* Ba7Te6Mo6Rh2 (P-6), (10-10)-oriented surface: an ML model of the study of adsorption in HSE06+D4 (starting from r²SCAN's structures) energy change on hydrogen adsorption using the HSE06 hybrid functional with Grimme's D4 dispersion -0.5 eV
* LiLaMo2O8 (P-1), (001)-oriented surface: ML-RPBE energy of carbon adsorption with the revised Perdew–Burke–Ernzerhof (RPBE) functional 4.8 eV
* MnCoAs (Pnma): ML-r2SCAN meta-GGA unscreened plasma frequency 2.2 eV
* MgAs4 (100)/Ge (111) interface: ML-r²SCAN+rVV10 with HSE06 band edges E_v(MgAs4) - E_v(Ge) -0.7 eV
* Cd3Se4 (C222), neutral Cd-site vacancy (VCd), μ_Cd at the Cd-rich limit: ML-r2SCAN meta-GGA energy of formation 2.9 eV
* a-Al0.59P0.33Sn0.08O1.87: ML-r2SCAN meta-GGA (remark: a learned potential made the glass) DC dielectric constant 6.7
* Ba6Ti3Te2O18 (Immm), (123) surface: ML-r2SCAN meta-GGA ionization potential (IP) 5.4 eV
* HgAlSbSe (R3m): ML-r²SCAN+rVV10 valence-band hole effective mass 0.4 m_e
* Pt2SnS6 (C2/m), (20-1) surface, from the bulk band edges: ML-r²SCAN+rVV10 ionization potential (IP) 6.3 eV
* Li2GaHg2As2S10 (Cc): ML-r2SCAN meta-GGA optical dielectric constant calculated with r2SCAN 5.5
* CdSiO3 (Pmma), neutral Cd-site vacancy (VCd), μ_Cd at the Cd-rich limit: ML-r²SCAN+rVV10 energy of formation 6.3 eV
* SrO-terminated SrTiO3 (001) covered by Ba (110): ML-r²SCAN+rVV10 with HSE06 band edges Schottky barrier height for electrons 0.0 eV
* amorphous Cu0.44Ti0.26Y0.21B0.09 alloy: ML-r2SCAN meta-GGA (remark: a learned potential made the glass) gravimetric density 6.0 g/cm^3
* monolayer SnSe supported on ZrSiS: ML-r²SCAN+rVV10 with HSE06 band edges (remark: this method failed a lab check) Schottky barrier height for electrons 1.3 eV
* FeSbO4 (P-421m), (001)-oriented surface: ML-r²SCAN+rVV10 ionization potential (IP) 7.0 eV
* monolayer ZrSe2 on VSe2: ML-r²SCAN+rVV10 ideal work of separation (unrelaxed) 0.3 J m⁻²